# Estimates from a network trained on simulations for real and hypothetical materials (not simulated directly)

Pr$_{3}$Ti$_{2}$O$_{7}$Cl$_{3}$ in P2$_{1}$, calculated at 300 K by ML-r2SCAN meta-GGA → lattice thermal diffusivity 0.93 mm²/s
Ca$_{3}$Si$_{2}$Ag$_{3}$GeP$_{11}$ in Pna2$_{1}$, calculated at 300 K by ML-r2SCAN meta-GGA → lattice thermal diffusivity 0.57 mm²/s
CsDyTe$_{2}$ in R$\bar{3}$m, calculated at 300 K by ML-r2SCAN+rVV10 → lattice thermal diffusivity 2.17 mm²/s
ordered ZnSnSb$_{0.5}$As$_{1.5}$ in C2, calculated at 300 K by ML-r2SCAN+rVV10 → lattice thermal diffusivity 8.8 mm²/s
K2MgF4 in I4/mmm, at 300 K by ML-r2SCAN meta-GGA → lattice thermal diffusivity 1.58 mm²/s
BaCaScCuTe$_{4}$ in P4/mmm, calculated at 300 K by ML-r2SCAN+rVV10 → lattice thermal diffusivity 1.06 mm²/s
ZnIn4Sb4Se in R3m, at 300 K by ML-r2SCAN+rVV10 → lattice thermal diffusivity 4.3 mm²/s
Li$_{2}$CaSiO$_{4}$ in I$\bar{4}$2m, calculated at 300 K by ML-r2SCAN meta-GGA → lattice thermal diffusivity 2.95 mm²/s